All results below come from a machine-learned surrogate that estimates what the named method would give; none is a calculation or measurement. Some random noise has been added.

The entry for an interface between YSi and Ge (110) containing a single vanadium interstitial (remark: an idealized interface) records the ML-r2SCAN interface segregation energy (referenced to the dopant inside the semiconductor, negative if the best interface site attracts it) as -3.17 eV.
The ML-r2SCAN value of the segregation energy per dopant atom for the Rh (fcc)/Ge (110) interface with an interstitial tungsten atom (remark: an idealized interface) is about -3.8 eV.
Here the dopant segregation energy for substitutional magnesium at the interface of Ag on Ge (111) (remark: an idealized interface) is given by ML-r2SCAN as -0.67 eV.
If ML-r2SCAN is used for zinc at a site normally held by Si at the junction of Mg and SiGe (001) (remark: an idealized interface), the resulting dopant segregation energy (positive if the dopant prefers the semiconductor interior to every interface site) is -1.7 eV.
Q: What is the ML-r2SCAN segregation energy (negative when the best interface site is more stable than a site inside the semiconductor) for the nitrogen interstitial at the plane of contact between MoSi₂ (MoSi2 type) and Ge (001) (remark: an idealized interface)? A: -2.46 eV.
Our ML-r2SCAN estimate of the solute segregation energy (energy with the dopant at its preferred interface site less that with it in the semiconductor) for an interface between ScRh (relaxed from COD 2310892) and Si (001) containing the Cl_i defect (remark: an idealized interface) is about -1.9 eV.
Using ML-r2SCAN, we find that the segregation energy (dopant energy at the best interface site minus that inside the semiconductor) for an extra zinc atom between lattice sites sitting between the a-Al₂O₃ film and the Si (001) surface (remark: an idealized interface; a learned potential made the glass) is -0.45 eV.
ML-r2SCAN | an interstitial sodium atom at the junction of TiNi₂Ga and Ge (110) (remark: an idealized interface) | dopant segregation energy (positive if the dopant prefers the semiconductor interior to every interface site) | about -0.7 eV
When an interstitial scandium atom sitting between the TiB₂ (AlB2 type) film and the Si (111) surface (remark: an idealized interface) is treated with ML-r2SCAN, the segregation energy is -1.7 eV.
The ML-r2SCAN prediction for the interfacial segregation energy of one carbon atom in an interstitial position at an interface site in the Sr/Si (111) stack (remark: an idealized interface) is -2.12 eV.
If ML-r2SCAN is used for nitrogen at an interstitial site located at the Ge (110)/W₂B (relaxed from COD 1511333) boundary (remark: an idealized interface), the resulting segregation energy (negative when the best interface site is more stable than a site inside the semiconductor) is about -1.93 eV.
Note on one palladium atom in an interstitial position at the HfSi/SiGe (001) interface (remark: an idealized interface): interface segregation energy (referenced to the dopant inside the semiconductor, negative if the best interface site attracts it) with ML-r2SCAN is -1.7 eV.
Our ML-r2SCAN estimate of the segregation energy per atom (most stable interface position minus a position inside the semiconductor) for one gallium atom in place of a host Si atom at the interface between HfGe (FeB type) and Si (111) (remark: an idealized interface) is -1.5 eV.
Question: For the a-Ta₀.₇Ga₀.₃O₂.₂/Si (001) interface with zirconium at an interstitial site (remark: an idealized interface; a learned potential made the glass), what is the interfacial dopant segregation energy in ML-r2SCAN? Answer: -2.1 eV.
In the case of an interface between Li (bcc) and Ge (111) containing the aluminum interstitial (remark: an idealized interface), the energy of segregation (dopant at the optimal interface site minus dopant in the semiconductor) from ML-r2SCAN is -2.7 eV.
The ML-r2SCAN functional places the bulk-to-interface transfer energy (dopant energy at the best interface site minus that in the semiconductor) for an interstitial niobium atom at the interface between ZrVSi and Si (001) (remark: an idealized interface) at about -2.17 eV.
Estimated interfacial dopant segregation energy for nitrogen substituting for Si in the interfacial region of BeAu (relaxed from COD 1510595)/Si (001) (remark: an idealized interface) (ML-r2SCAN): -1.7 eV.
